amorphous SiO₂/HfO₂ stack with an oxide layer whose cations are 50% cerium and 50% gadolinium by ML-DFT (r2SCAN) (remark: a learned potential made the glass; this method failed a lab check; the HfO2 is largely crystalline) → ΔVth -0.47 V